Calculated results with some random noise added

At the approximate HSE06 level, a complex of a vacancy left by a missing O atom and substitutional Mg on the Hf site at nearest-neighbour separation in baddeleyite-type HfO2 shows a pair binding energy (Mg_Hf(-2) + v_O(+2) → Mg_Hf–v_O(0)) of 1.86 eV.
At the approximate HSE06 level, the first-neighbour pair formed by Se on the Si sublattice and Au at a site normally held by Si in diamond cubic Si (Fd-3m) shows an association energy for Au_Si(-1) + Se_Si(0) → Au_Si–Se_Si(-1) of 1.24 eV.